Values estimated by a neural network for possibly hypothetical materials (not simulated directly):

| Crystal | Symmetry | Case | Method | Remark | Transition level above valence band (0/-1) [eV] |
|---|---|---|---|---|---|
| AlCuTeS | Cc | Tm atom occupying a Cu lattice site | ML-HSE06 | further charges may be stable; 4f levels left out | 2.1 |
| Hf(TeO3)2 | #14 | hydrogen at an interstitial site (H_i) | ML-HSE06 | further charges may be stable | 3.6 |
| ZnAlAsS | #160 | nickel on the arsenic site (Ni_As) | ML-r2SCAN with HSE06 band edges | further charges may be stable | 0.9 |
| boron carbide | #166 | silicon on the carbon site (Si_C) | ML-DD-RSH-CAM | further charges may be stable | 2.4 |
| BiRuSe | P21/c | N on Se's site | ML-r2SCAN with HSE06 band edges | further charges may be stable | 0.6 |
| Ca7Zr(BO3)6 | #148 | magnesium on the calcium site (Mg_Ca) | ML-HSE06 | further charges may be stable | 5.5 |
| TmPtSb | F-43m | Ge on Sb's site | ML-HSE06 | further charges may be stable; 4f levels left out | 0.0 |
| Ag2HgTiS4 | #31 | nitrogen on the sulfur site (N_S) | ML-HSE06 | further charges may be stable | 0.3 |
| mercuric sulfide | #154 | cobalt on the mercury site (Co_Hg) | ML-HSE06 | further charges may be stable | 2.1 |
| AlF3 | Cmcm | interstitial H | ML-r2SCAN with HSE06 band edges | further charges may be stable | 7.5 |
| LaSiBO5 stillwellite | #144 | hafnium on the lanthanum site (Hf_La) | ML-r2SCAN with HSE06 band edges | further charges may be stable | 6.2 |
| tungsten disulphide | #194 | tantalum on the tungsten site (Ta_W) | ML-r2SCAN+rVV10 with HSE06 band edges | further charges may be stable | 0.1 |
| Hg2Ge2AsP3 | C2 | Al on Ge's site | ML-HSE06 | further charges may be stable | 0.0 |
| strontium chlorofluoride | #129 | sulfur on the fluorine site (S_F) | ML-HSE06 | further charges may be stable | 3.2 |
| wurtz-stannite Ag2CdGeS4 | - | gallium on the germanium site (Ga_Ge) | ML-r2SCAN with HSE06 band edges | further charges may be stable | 0.2 |
| Ga3NbTe4 | #215 | tellurium self-interstitial (Te_i) | ML-r2SCAN+rVV10 with HSE06 band edges | further charges may be stable | 1.0 |
| BaGaSnH | #156 | antimony on the tin site (Sb_Sn) | ML-HSE06 | further charges may be stable | 0.9 |
| AgHg2AlSe4 | #121 | selenium vacancy (V_Se) | ML-r2SCAN+rVV10 with HSE06 band edges | further charges may be stable | 1.0 |
| Mg3BN3 | P63/mmc | Pt on B's site | ML-DD-RSH-CAM | further charges may be stable | 2.4 |
| MgRh2O4 | #227 | oxygen vacancy (V_O) | ML-HSE06 | further charges may be stable | 2.4 |
| Rb2MgZnP2 | Ibam | Mg vacancy | ML-HSE06 | further charges may be stable | 0.4 |
| tetragonal magnesium orthotitanate | - | lithium on the magnesium site (Li_Mg) | ML-r2SCAN with HSE06 band edges | further charges may be stable | 1.2 |
| MoSb2O8 | P21 | Mo vacancy | ML-HSE06 | further charges may be stable | 2.0 |
| Li4CuTeO6 | #5 | copper vacancy (V_Cu) | ML-DD-RSH-CAM | further charges may be stable | 3.1 |
| Ba2TiS4 | #11 | carbon on the titanium site (C_Ti) | ML-r2SCAN+rVV10 with HSE06 band edges | further charges may be stable | 2.7 |
| chalcopyrite copper aluminum telluride | - | vanadium on the copper site | ML-r2SCAN+rVV10 with HSE06 band edges | further charges may be stable | 1.8 |
| CaY2Se4 | #70 | selenium vacancy (V_Se) | ML-DD-RSH-CAM | further charges may be stable | 2.9 |
| Nb2Se9 | P-1 | interstitial H | ML-HSE06 | further charges may be stable | 0.6 |
| Hf10Mn6Pb9S35 | R-3 | Pb on S's site | ML-r2SCAN+rVV10 with HSE06 band edges | further charges may be stable | 1.1 |
| SrAgAsO4 | #63 | silicon on the arsenic site (Si_As) | ML-HSE06 | further charges may be stable | 0.8 |
| CdBeSe2 | Pna21 | Cd vacancy | ML-HSE06 | further charges may be stable | 0.7 |
| Ti3Pt4Bi2Sb2 | I-42m | Ti vacancy | ML-HSE06 | further charges may be stable | 0.2 |